Estimates, from a fitted model

Columns: ML-estimated linear thermal expansion coefficient [ppm/K]; ML-estimated Debye characteristic temperature [kelvin]; ML-estimated shear modulus [GPa]; ML-estimated thermal conductivity [W/(m K)]; ML-estimated atomic volume [Å^3]
LaNi13 (No. 226) 12 399 71 37.6 12.44
CoB2Cl8 25 206 8 1.58 22.7
K2Si3SH12 34 280 6.9 1.61 13.95
Ca4ErBi3O10 11 312 35 1.32 15.78
Hf0.19Ta0.81C0.94 7.2 579 220 37.2 11.26
CsYbI3 31 115 8 0.53 45.4